Surrogate-model predictions

Calculations on C on Ge's site next to interstitial C in zinc-blende SiGe (F-43m) (an ordered alloy) with ML-HSE06 hybrid DFT yield a binding energy (positive if they attract) (between neutral defects) of 1.43 eV. With ML-estimated HSE06 hybrid DFT, we obtain for a vanadium interstitial complexed with a vacant Si site in α-quartz SiO2 (P3221) a binding energy (positive if they attract) (Fermi level at the valence band's top) of 3.24 eV. Calculations on Re on Zn's site next to a vacancy of Zn in zinc-blende ZnSe (F-43m) with ML-estimated HSE06 hybrid DFT yield a binding energy (positive if they attract) (Re_Zn(+1) + v_Zn(0) → Re_Zn–v_Zn(+1)) of 0.79 eV. With ML-predicted HSE06 hybrid DFT, we obtain for Li on Al's site next to Te on N's site in wurtzite AlN (P63mc) a binding energy (positive if they attract) (between neutral defects) of 6.93 eV. With ML-estimated HSE06 hybrid DFT, we obtain for a vacancy of Ge next to interstitial Mn in diamond-cubic Ge (Fd-3m) a binding energy (positive if they attract) (v_Ge(-1) + Mn_i(+1) → v_Ge–Mn_i(0)) of 2.44 eV. With estimated HSE06 hybrid DFT, we obtain for P at the O position complexed with Ge at the Ga position in beta-Ga2O3 (C2/m) a binding energy (positive if they attract) (Ge_Ga(+1) + P_O(+3) → Ge_Ga–P_O(+4)) of -1.11 eV. Calculations on Na at the Al position complexed with F at the O position in α-Al2O3 (R-3c) with ML-HSE06 hybrid DFT yield a binding energy (positive if they attract) (F_O(+1) + Na_Al(-2) → F_O–Na_Al(-1)) of 1.59 eV. With ML-estimated HSE06 hybrid DFT, we obtain for Ge at the In position complexed with Be at the In position in bixbyite In2O3 (Ia-3) a binding energy (positive if they attract) (Fermi level at the host's own trapped hole's level) of -0.49 eV. With surrogate HSE06 hybrid DFT, we obtain for a vacant Si site complexed with Be at the Si position in beta-Si3N4 a binding energy (positive if they attract) (Fermi level at the conduction band's bottom) of -2.83 eV. Calculations on Sr at the Ga position complexed with B at the Zn position in InGaZnO4 (P2/m) (ordered alloy phase) with ML-predicted HSE06 hybrid DFT yield a binding energy (positive if they attract) (between neutral defects) of 3.13 eV. With ML-HSE06 hybrid DFT, we obtain for C on O's site next to N on O's site in α-SnO (P4/nmm) a binding energy (positive if they attract) (C_O(+4) + N_O(-1) → C_O–N_O(+3)) of 2.19 eV. Calculations on a Cu interstitial complexed with a vacant La site in rhombohedral LaAlO3 with ML-HSE06 hybrid DFT yield a binding energy (positive if they attract) (v_La(-3) + Cu_i(+1) → v_La–Cu_i(-2)) of 2.1 eV. With ML-HSE06 hybrid DFT, we obtain for P at the O position complexed with In at the Hf position in monoclinic HfO2 a binding energy (positive if they attract) (In_Hf(-1) + P_O(+7) → In_Hf–P_O(+6)) of 2.07 eV. With ML-HSE06 hybrid DFT, we obtain for a Mn interstitial complexed with Ba at the Zr position in monoclinic ZrO2 a binding energy (positive if they attract) (between neutral defects) of 4.26 eV. Calculations on a Cu interstitial complexed with In at the Zr position in ordered Hf0.5Zr0.5O2 (Pc) (ordered alloy phase) with estimated HSE06 hybrid DFT yield a binding energy (positive if they attract) (Fermi level at the conduction band's bottom) of 0.33 eV. Calculations on Ti on Hf's site next to interstitial Cu in HfSiO4 (I41/amd) with ML-HSE06 hybrid DFT yield a binding energy (positive if they attract) (Ti_Hf(-1) + Cu_i(-1) → Ti_Hf–Cu_i(-2)) of 0.46 eV.